Machine-learning estimates, not calculations

[ML-predicted r²SCAN+rVV10] NiAl (110)–PbF2 (111) interface (remark: this method failed a lab check: a work of adhesion's change between two substrates): interface separation energy = 1.08 J m⁻²
[ML-predicted r²SCAN+rVV10] film of YbHg (110) on TaB2 (0001): work of separation per unit area = 2.77 J m⁻²
[ML-predicted r²SCAN+rVV10] film of Rb3AuO (110) on Si (110): work of separation per unit area = 0.68 J m⁻²
[ML-predicted r²SCAN+rVV10] I4/mmm TiH2(101) on C2/m NbAs2(20-1): work of separation per unit area = 2.03 J m⁻²
[ML-predicted r²SCAN+rVV10] film of CaPdF6 (01-12) on BaBr2 (001): work of separation per unit area = 0.42 J m⁻²
[ML-predicted r²SCAN+rVV10] film of NbAu2 (10-10) on Sr (0001): work of separation per unit area = 2.64 J m⁻²
[ML-predicted r²SCAN+rVV10] P63/mmc WB2(0001) on Cmcm BaCu4S3(010) (remark: this method failed a lab check: work of separation): work of separation per unit area = 0.69 J m⁻²
[ML-predicted r²SCAN+rVV10] film of AgLaOS (001) on tetragonal BaTiO3 (110): work of separation per unit area = 0.69 J m⁻²
[ML-predicted r²SCAN+rVV10] film of β-Co (100) on ZrS2 (0001) (remark: this method failed a lab check: work of separation): work of separation per unit area = 1.58 J m⁻²
[ML-predicted r²SCAN+rVV10] film of TiTe2 (0001) on TiS3 (10-1) (remark: this method failed a lab check: work of separation): work of separation per unit area = 0.3 J m⁻²
[ML-predicted r²SCAN+rVV10] film of MnPd (101) on BaMg2As2 (0001) (remark: this method failed a lab check: work of separation): work of separation per unit area = 1.83 J m⁻²
[ML-predicted r²SCAN+rVV10] film of CaZn2As2 (10-11) on RbErS2 (10-11): work of separation per unit area = 0.64 J m⁻²